Estimates for ideal, clean interfaces

## orthorhombic AlGaN2(010) [wurtzite (10-10)]/rhombohedral RbHoS2(10-11) junction
ML-estimated r2SCAN+rVV10 results
work of separation: 0.7 J m⁻²